Output of a DFT surrogate for known or invented materials (not simulated directly):

Compound	Symmetry	Theory	Result
P10Si7Sr	Pc	ML-DFT (r2SCAN)	k²_max (thickness-shear mode) 2.2 %
Cr5Ni3Te8	Pm	ML-r2SCAN+rVV10	D_calc 6.71 g/cc